Rough figures, taken from calculations and perturbed at random.

Result for a H interstitial defect neighboring La replacing Zr (H_i–La_Zr) in ordered Hf0.5Zr0.5O2 (#7, ordered alloy structure), approximate r²SCAN level, transition level (0/-2) above Ev: about 3.60 eV.
Estimated bulk-to-interface segregation energy ΔE_seg (In0.25Ga0.75N bulk reference) for S substituting for N at the In0.25Ga0.75N/GaN(0001) heterointerface (impurity sheet density 2.85×10¹⁴ cm⁻²) (approximate HSE): about -0.16 eV.
Checked the approximate r²SCAN substitutional dopant energy in the sixth silicon atomic layer from the interface, referenced to the primary interface site for Mg replacing Ge or Si at the interface between Ge and the Si(111) substrate (impurity sheet density 1.95×10¹⁴ cm⁻²) and got 0.97 eV.
Based on approximate r²SCAN, the barrier height for electrons going from In0.5Ga0.5P to In0.5Al0.5P for the In0.5Al0.5P/In0.5Ga0.5P(001) interface is estimated at about 0.30 eV.
At the approximate r2SCAN+rVV10 level, the interfacial work of separation for Sr3P4(010)/Ba4Sb2O(001) is 0.19 J/m2.
What does approximate HSE give for the barrier height for electrons going from GaAs to In0.25Ga0.75As of the interface of In0.25Ga0.75As on GaAs(001)? about -0.3 eV.
In approximate r2SCAN (VASP, on a learned potential's structure, cutoff ev: 450, mesh ang: 32, semicore: True), the per-defect segregation energy associated with the Σ5(310) grain boundary of Mo doped interstitially with O at site 1 is about -1.59 eV.
For reference, the approximate PBE0 double donor level (+2/+1) above Ev for Cu on Zn's site next to a vacancy of O in wurtzite ZnO (P63mc) is 1.85 eV.
Checked the approximate r²SCAN binding energy of the solute-vacancy pair (positive when bound) for diffusion of Pt-site Si via Pt vacancies in fcc platinum (#225) (remark: The final single points moved r2SCAN's barrier by -0.10 eV, so it depends on the k-points, or on which electronic state a run finds) and got about 0.25 eV.
Within approximate HSE06 with spin–orbit coupling, the barrier height for holes going from In0.8125Al0.1875P to InAs0.0625P0.9375 for the Al0.1875In0.8125P/InP0.9375As0.0625 heterojunction, (110) orientation, at the in-plane lattice constant of InP comes to 0.02 eV.
